ML-r2SCAN+rVV10 gives TiAl(101) on an Y₂SiO₅(1̄11) (X2 oxyorthosilicate structure) substrate (remark: this method failed a lab check) a separation work of 1.40 J/m2.

ML-r2SCAN gives the thulium molybdenum oxide TmMoO₄ in C2/c, monoclinic an ion-clamped dielectric constant of 5.36.

ML-r2SCAN+rVV10 gives CuPd(110) on a B-terminated NbB₂(0001) (aluminium diboride structure) substrate (remark: this method failed a lab check) a separation work of 3.72 J/m2.

ML-r2SCAN+rVV10 predicts that Hg₃Ta₂(SO₄)F₁₀ in Fdd2, orthorhombic has an electron band mass of 1.30 m_e.

ML-HSE06 predicts that the gallium tin oxide GaSnO in R3̄m, rhombohedral has an estimated bandgap energy of 0.00 eV.

ML-r2SCAN+U+rVV10 gives the nickel vanadium chloride NiV₂Cl₆ in C2/m, monoclinic an effective mass of holes of 10.1 m_e.

ML-HSE06 + SOC gives the InAs₁₋ₓPₓ (x = 0.625)–In₀.₇₅Al₀.₂₅As₀.₉₃₇₅P₀.₀₆₂₅ heterointerface, pseudomorphic on InP(001) (remark: this method failed a lab check) a conduction band discontinuity ΔEc (positive if higher in In₀.₇₅Al₀.₂₅As₀.₉₃₇₅P₀.₀₆₂₅) of 0.08 eV.

ML-r2SCAN predicts that the sodium cerium manganese selenide Na₂CeMnSe₄ in P2/m, monoclinic has an estimated bandgap energy of 0.23 eV.

an ML model of a dielectric-dependent hybrid + SOC predicts that the LaAlₓSc₁₋ₓO₃ (x = 0.75)–KTaₓSb₁₋ₓO₃ (x = 0.5) heterointerface, pseudomorphic on GdScO₃(001) (remark: this method failed a lab check) has a valence band discontinuity ΔEv (positive if higher in LaAl₀.₇₅Sc₀.₂₅O₃) of 0.45 eV.

ML-r2SCAN gives the (111) surface of Nb₂WRh intermetallic in P4/mmm, tetragonal a vacuum work function of 4.36 eV.

ML-r2SCAN gives Si and Zr on each other's sites in ZrSiSe in P4/nmm (charge: 0) an antisite pair formation energy (nearby sites) of 4.77 eV.

an ML model of a dielectric-dependent hybrid + SOC predicts that Ba0.5Pb0.5Hf0.75Sn0.25O3/Sr0.5Ca0.5ZrO3 on LaAl0.5Y0.5O3(001) (remark: this method failed a lab check) has a valence band discontinuity ΔEv (positive if higher in Ba₀.₅Pb₀.₅Hf₀.₇₅Sn₀.₂₅O₃) of 0.78 eV.

ML-RPBE gives the (111) surface of Ta3Be6NbB2C3 in Pn-3m an energy of sulfur adsorption with the revised Perdew–Burke–Ernzerhof (RPBE) functional of -2.44 eV.

ML-HSE06 + SOC predicts that the Ge₁₋ₓSnₓ (x = 0.0625)–Al₀.₆₂₅Ga₀.₃₇₅As₀.₆₈₇₅P₀.₃₁₂₅ heterointerface, pseudomorphic on Si(001) (remark: this method failed a lab check) has a conduction band discontinuity ΔEc (positive if higher in Al₀.₆₂₅Ga₀.₃₇₅As₀.₆₈₇₅P₀.₃₁₂₅) of -0.07 eV.

ML-HSE06 predicts that the (100) surface of BaZrGe₂O₇ in C2, monoclinic (from the bulk band edges) has an E_vac − E_VBM of 8.68 eV.

ML-r2SCAN gives a V_{O}⁰ center in strontium tantalum oxide Sr₄Ta₂O₉ in P6₃/m, hexagonal (under oxygen-rich conditions) a formation enthalpy of 6.27 eV.

ML-evGW0 predicts that π-YbBO₃ has an estimated bandgap energy of 5.01 eV.

ML-r2SCAN predicts that ThHfSi2O8 in I-4m2 (remark: without LO-TO splitting) has an ω_max(Γ) of 1001 cm^-1.

ML-r2SCAN predicts that the (110) surface of strontium magnesium oxide SrMg₂O₃ in C2/m, monoclinic has an E_surf of 0.68 J/m2.

an ML model of the bands' velocities (r2SCAN, with PBEsol's spin-orbit correction) gives Hf₆NbNiAsP₂ in Imm2, orthorhombic a r2SCAN plasma frequency of 2.81 eV.

ML-HSE06 gives Sn on As's site in Ba(AsF6)2 in P1 (remark: further charges may be stable) a (0/-) acceptor level above the valence band of 2.31 eV.

ML-r2SCAN predicts that the (110) surface of K2PdH4 in I4/mmm has an E_vac − E_VBM of 4.91 eV.

ML-r2SCAN predicts that the potassium mercury fluoride K₃Hg₄F₁₂ in Im3̄, cubic has a free-carrier plasma frequency of 1.91 eV.

ML-r2SCAN+U gives K(UO₂)₂(C₂O₄)₂(OH)·2H₂O in P2₁/m, monoclinic an estimated bandgap energy of 2.74 eV.